Estimates only: a machine-learned model predicted what each named method would give, and no value below is a calculation or measurement. Some random noise has been added.

As for a vacancy of Ga next to interstitial Au in CuAu-I ordered InGaAs2 (P-4m2, an ordered alloy), the pairing energy for neutral defects (> 0 is attractive) with ML-HSE06 comes out at 2.84 eV.
The binding energy (positive if they attract) (between neutral defects) that ML-HSE06 assigns to the (Pd_Si–B_i) defect complex in diamond cubic Si (Fd-3m) is 3.6 eV.
The ML-r2SCAN data give the best-site segregation energy (interface minus semiconductor interior) for the Ti (hcp)/Si(001) interface with nickel at an interstitial site (remark: an idealized interface) as -1.5 eV.
ML-HSE06 | the (V_Zn + Sc_i) complex in zinc-blende ZnS (#216) | binding energy (positive if they attract) (between neutral defects) | about 6.91 eV
The entry for the titanium-chromium pair (Ti_{Si}–Cr_{Si}) in Si-I records the ML-HSE06 binding energy for neutral pair from neutral constituents (positive means attraction) as 1.3 eV.
The ML-r2SCAN+rVV10 data give the work of separation after relaxation for Pt(001) on PtCoO$_{2}$(01-12) with an amount of titanium equivalent to 1/3 ML trapped beneath the film (remark: this method has passed no lab check, and failed one on pairs that react) as about 2.7 J m-2.
The total binding energy (fully separated minus clustered, neutral charge states throughout) for a cluster of three Sb and one N substituted next to a vacancy in diamond cubic silicon, according to ML-HSE06, is 7.25 eV.
At the ML-HSE06 level, the capture energy (drop in energy on adding one neutral interstitial to the neutral cluster) for the scandium interstitial held at the In2V complex in diamond cubic Si (Fd-3m) is 1.7 eV.
The ML-r2SCAN prediction for the relaxed separation work (lower of the values for leaving the impurity on the film or on the substrate) of Pd(001) on W-terminated W$_{2}$B(001) with 6.5e14 nitrogen atoms per square centimetre where the two meet (remark: not checked against measurements) is about 2.51 J m-2.
With ML-HSE06, the Eb for neutral defects (positive if bound) for the Nb_i–As_N center in alpha-GaN is 0.7 eV.
